Machine-learning estimates, not calculations

1. α-Al2O3, single Cr interstitial paired with Sc occupying one Al site at nearest-neighbour distance: estimated HSE06 binding energy of the complex formed via Sc_Al(0) + Cr_i(-1) → Sc_Al–Cr_i(-1) 1.04 eV